Rough figures, taken from calculations and perturbed at random

* monoclinic HfO2, first-neighbour pair formed by a single Ta atom replacing Hf and a single Lu atom replacing Hf: approximate HSE06 E_B (neutral) 4.25 eV
* 4H-SiC (P63mc), complex of an extra C atom between lattice sites and the Sc-on-Si substitution at nearest-neighbour separation: approximate HSE06 (remark: Sc_Si–C_i(+3) can rearrange into a lower defect; Sc_Si–C_i(+3) may not be converged) reaction energy gain for Sc_Si(0) + C_i(+2) + h⁺ → Sc_Si–C_i(+3) 1.05 eV
* wurtzite GaN (P63mc), substitutional Li on the Ga site in the first coordination shell of the Li_Ga substitutional defect: approximate HSE06 fixed-charge binding energy for Li_Ga(-2) + Li_Ga(-1) → Li_Ga–Li_Ga(-3) -0.59 eV
* diamond cubic Si, Sn_Si substitutional defect paired with Se on the Si sublattice at nearest-neighbour distance: approximate HSE06 energy gain upon Se_Si(+2) + Sn_Si(0) → Se_Si–Sn_Si(+2) 0.22 eV
* monoclinic Ga2O3, complex of Ca in place of one Ga atom and a Zr atom occupying a Ga site: approximate HSE06 binding energy at E_F = the conduction band's bottom 0.48 eV